Neural-network predictions for possibly hypothetical materials (not simulated directly).

film of cubic C (100) on tetragonal BaTiO3 (110) by ML-r²SCAN+rVV10 with HSE06 band edges → valence band step from the substrate to the film 2.22 eV
film of rhombohedral ZnSnO3 (11-20) on orthorhombic MgGeN2 (010) by ML-r²SCAN+rVV10 with HSE06 band edges → valence band step from the substrate to the film -0.79 eV
film of tetragonal Si3Ge (112) [diamond structure (110)] on SnSe (100) [Pnma] by ML-r²SCAN+rVV10 with HSE06 band edges → valence band step from the substrate to the film 0.24 eV
C2/m MgV2O6(10-1) on P42/mnm MgF2(101) by ML-r²SCAN+rVV10 with HSE06 band edges → valence band step from the substrate to the film 2.00 eV
film of cubic GaP (111)B on orthorhombic Sb2Se3 (100) by ML-r²SCAN+rVV10 with HSE06 band edges → valence band step from the substrate to the film 0.56 eV
film of orthorhombic InVO4 (010) on trigonal CaZn2P2 (0001) by ML-r²SCAN+rVV10 with HSE06 band edges → valence band step from the substrate to the film -3.47 eV
film of cubic NaBr (100) on tetragonal Ba2HfS4 (001) by ML-r²SCAN+rVV10 with HSE06 band edges → valence band step from the substrate to the film -1.64 eV
film of orthorhombic InGaN2 (100) [wurtzite (11-20)] on cubic CdS (100) by ML-r²SCAN+rVV10 with HSE06 band edges → valence band step from the substrate to the film 0.71 eV
film of monoclinic GdTaO4 (001) on cubic PbSe (100) by ML-r²SCAN+rVV10 with HSE06 band edges (remark: 4f levels left out) → valence band step from the substrate to the film -3.68 eV
film of monoclinic Cu2SiSe3 (010) on tetragonal Cu2ZnSnS4 (001), fit 2 by ML-r²SCAN+rVV10 with HSE06 band edges → valence band step from the substrate to the film 0.25 eV
P4/nmm Bi2OS2(001) on P3221 SiO2(10-10) by ML-r²SCAN+rVV10 with HSE06 band edges → valence band step from the substrate to the film 3.07 eV
film of cubic Na2Se (111) on tetragonal CuGaS2 (110) by ML-r²SCAN+rVV10 with HSE06 band edges → valence band step from the substrate to the film -0.18 eV
P-4m2 HgCdTe2(100) [zincblende (110)] on Pmn21 Ag3SbS4(100), fit 2 by ML-r²SCAN+rVV10 with HSE06 band edges → valence band step from the substrate to the film 0.77 eV
film of tetragonal ThSiO4 (100) on hexagonal AgAlO2 (10-10) by ML-r²SCAN+rVV10 with HSE06 band edges → valence band step from the substrate to the film -1.61 eV
P63/mmc LiO(11-20) on I-42d CuInS2(101) by ML-r²SCAN+rVV10 with HSE06 band edges → valence band step from the substrate to the film -1.67 eV
film of cubic Rb2PtCl6 (111) on cubic GaSb (111)A by ML-r²SCAN+rVV10 with HSE06 band edges → valence band step from the substrate to the film -2.26 eV